Surrogate-model predictions

Calculations on a selenium atom occupying an oxygen lattice site paired with carbon at an interstitial site in rutile SnO2 with surrogate HSE (remark: shallow levels aren't counted) yield a (0/2+) thermodynamic transition level below the conduction band edge of 0.31 eV.
With ML-estimated HSE, we obtain for an iron atom occupying a silicon lattice site paired with a selenium atom occupying an oxygen lattice site in α-quartz SiO2 (P3221, #154) (remark: shallow levels aren't counted) a (1-/0) thermodynamic transition level below the conduction band edge of 4.15 eV.
With surrogate HSE, we obtain for substitutional indium paired with nickel at an interstitial site in diamond-cubic Ge (Fd-3m, #227) (remark: shallow levels aren't counted) a (1-/0) thermodynamic transition level below the conduction band edge of 0.44 eV.
Calculations on the nitrogen vacancy paired with the gallium self-interstitial in hexagonal GaN with ML-predicted HSE (remark: shallow levels aren't counted) yield a (0/1+) thermodynamic transition level below the conduction band edge of 0.61 eV.
With estimated HSE, we obtain for substitutional antimony paired with vanadium at an interstitial site in c-Si (remark: shallow levels aren't counted) a (0/1+) thermodynamic transition level below the conduction band edge of 0.19 eV.
With ML-estimated HSE, we obtain for an arsenic atom occupying a zirconium lattice site paired with a tin atom occupying a zirconium lattice site in m-ZrO2 (remark: shallow levels aren't counted) a (1-/1+) thermodynamic transition level below the conduction band edge of 2.03 eV.
With ML-predicted HSE, we obtain for a cadmium atom occupying a magnesium lattice site paired with an antimony atom occupying a magnesium lattice site in B1 MgO (remark: shallow levels aren't counted) a (1+/2+) thermodynamic transition level below the conduction band edge of 3.55 eV.
Calculations on a rhenium atom occupying a lanthanum lattice site paired with carbon at an interstitial site in rhombohedral LaAlO3 (R-3c, #167) with ML-estimated HSE (remark: shallow levels aren't counted) yield a (5+/6+) thermodynamic transition level below the conduction band edge of 3.71 eV.
Calculations on substitutional gallium paired with the carbon self-interstitial in diamond (C) with ML-HSE (remark: shallow levels aren't counted) yield a (2+/3+) thermodynamic transition level below the conduction band edge of 5.13 eV.
With surrogate HSE, we obtain for Ge on Si's site next to In on C's site in 4H-SiC (P63mc) (remark: shallow levels aren't counted) a (0/1+) thermodynamic transition level below the conduction band edge of 2.14 eV.
Calculations on C on O's site next to Lu on Hf's site in HfO2 (Pca21) with ML-HSE (remark: shallow levels aren't counted) yield a (1+/2+) thermodynamic transition level below the conduction band edge of 3.03 eV.
With ML-predicted HSE, we obtain for a gallium atom occupying an indium lattice site paired with an yttrium atom occupying an indium lattice site in bixbyite In2O3 (Ia-3, #206) (remark: shallow levels aren't counted) a (0/1+) thermodynamic transition level below the conduction band edge of 2.26 eV.
Calculations on a rhenium atom occupying an aluminum lattice site paired with a sulfur atom occupying a nitrogen lattice site in wurtzite AlN (P63mc, #186) with ML-predicted HSE (remark: shallow levels aren't counted) yield a (2+/3+) thermodynamic transition level below the conduction band edge of 4.25 eV.
Calculations on a phosphorus atom occupying a tellurium lattice site paired with oxygen at an interstitial site in sphalerite-type CdTe with surrogate HSE (remark: shallow levels aren't counted) yield a (1-/0) thermodynamic transition level below the conduction band edge of 1.07 eV.
Calculations on a lanthanum atom occupying a germanium lattice site paired with the germanium self-interstitial in α-quartz GeO2 with estimated HSE (remark: shallow levels aren't counted) yield a (2+/3+) thermodynamic transition level below the conduction band edge of 4.96 eV.
With ML-HSE, we obtain for an iron atom occupying a hafnium lattice site paired with an indium atom occupying a silicon lattice site in hafnon (HfSiO4) (remark: shallow levels aren't counted) a (2-/1-) thermodynamic transition level below the conduction band edge of 5.17 eV.
With ML-predicted HSE, we obtain for a silver atom occupying a silicon lattice site paired with a boron atom occupying a silicon lattice site in β-Si3N4 (P63/m, #176) (remark: shallow levels aren't counted) a (3-/2-) thermodynamic transition level below the conduction band edge of 3.1 eV.
Calculations on a zinc atom occupying a gallium lattice site paired with nickel at an interstitial site in β-Ga2O3 with ML-estimated HSE (remark: shallow levels aren't counted) yield a (1+/2+) thermodynamic transition level below the conduction band edge of 3.96 eV.
With ML-HSE, we obtain for a niobium atom occupying a molybdenum lattice site paired with a tantalum atom occupying a molybdenum lattice site in molybdenite (MoS2) (P63/mmc, #194) (remark: shallow levels aren't counted) a (2-/1-) thermodynamic transition level below the conduction band edge of 1.08 eV.
Calculations on a lithium atom occupying an aluminum lattice site paired with a tin atom occupying an aluminum lattice site in θ-Al2O3 with estimated HSE (remark: shallow levels aren't counted) yield a (0/1+) thermodynamic transition level below the conduction band edge of 5.9 eV.
With surrogate HSE, we obtain for a selenium atom occupying an arsenic lattice site paired with lithium at an interstitial site in cubic GaAs (remark: shallow levels aren't counted) a (0/2+) thermodynamic transition level below the conduction band edge of 0.15 eV.
With ML-estimated HSE, we obtain for a boron atom occupying an indium lattice site paired with the phosphorus vacancy in ZB InP (remark: shallow levels aren't counted) a (1-/0) thermodynamic transition level below the conduction band edge of 0.05 eV.
Calculations on carbon at an interstitial site paired with nickel at an interstitial site in zinc-blende SiGe (F-43m, #216) (alloy in an ordered configuration) with estimated HSE (remark: shallow levels aren't counted) yield a (0/1+) thermodynamic transition level below the conduction band edge of 1.07 eV.